Estimated by a model fitted to DFT

Pbca ZnAs(010) on R-3m SrCN2(01-12) / estimated r2SCAN+rVV10 / work of separation 0.6 J/m²
Pnma TiSi(001) on P4/mmm TiAl(001) / estimated r2SCAN+rVV10 / work of separation 3.8 J/m²
film of HfS3 (001) on NaBr (110) / estimated r2SCAN+rVV10 / work of separation 0.2 J/m²
R-3m Bi(0001) on P4/mbm V3B2(100) / estimated r2SCAN+rVV10 / work of separation 2.1 J/m²
film of SiO2 (001) [I-42d] on ZnWO4 (010) / estimated r2SCAN+rVV10 / work of separation 1.8 J/m²
P63/mmc Zn(0001) on I4/mcm Ta5Si3(110) / estimated r2SCAN+rVV10 / work of separation 3.4 J/m²
film of PdSi (111) on WC (10-10) / estimated r2SCAN+rVV10 / work of separation 3.1 J/m²
film of ScAl3 (100) on PdAs2 (100) / estimated r2SCAN+rVV10 / work of separation 2.4 J/m²
R-3m B13C2(01-12) on P63/mmc TaS2(0001) / estimated r2SCAN+rVV10 / work of separation 1.9 J/m²
P-3m1 Co2AlSi2(11-20) on P-6m2 WC(10-10) / estimated r2SCAN+rVV10 / work of separation 3.9 J/m²
film of Nb (111) on GaP (111)A / estimated r2SCAN+rVV10 (remark: this method failed a lab check: work of separation) / work of separation 3.7 J/m²
I41md NbP(001) on P-31m CdAs2O6(10-10) / estimated r2SCAN+rVV10 (remark: this method failed a lab check: work of separation) / work of separation 4.4 J/m²
film of Si2CN4 (100) on CdSnAs2 (110) / estimated r2SCAN+rVV10 / work of separation 0.8 J/m²
Ta (110) coating on orthorhombic perovskite-type NaTaO3 (001) / estimated r2SCAN+rVV10 (remark: this method failed a lab check: a work of adhesion's change between two substrates) / work of separation 2 J/m²
film of LiPb (10-11) on NiSb2 (010) / estimated r2SCAN+rVV10 / work of separation 1.2 J/m²
Cmcm BaPd(010) on Fm-3m Ag(111) / estimated r2SCAN+rVV10 / work of separation 1.2 J/m²
film of α-W (100) on V2AlC (0001) / estimated r2SCAN+rVV10 / work of separation 5.3 J/m²
film of AlInN2 (010) [wurtzite (10-10)] on LaVO4 (010) / estimated r2SCAN+rVV10 / work of separation 1 J/m²
film of LaBi (100) on TaAs (103) / estimated r2SCAN+rVV10 / work of separation 1.1 J/m²
P63/mmc Ta4AlC3(0001) on I-4 ZnAl2Se4(001) / estimated r2SCAN+rVV10 (remark: this method failed a lab check: work of separation) / work of separation 2.1 J/m²
Ibam V6Si5(011) on Pm-3m RuAl(111) / estimated r2SCAN+rVV10 / work of separation 5.1 J/m²
film of ZrPtGe (001) on BiO2 (111) / estimated r2SCAN+rVV10 (remark: this method failed a lab check: work of separation) / work of separation 4.4 J/m²
Zn (0001) coating on rutile-type OsO2 (101) / estimated r2SCAN+rVV10 (remark: this method has passed no lab check, and failed one on pairs that react) / work of separation 1.4 J/m²
film of FeAs2 (010) on Al4C3 (0001) / estimated r2SCAN+rVV10 / work of separation 0.6 J/m²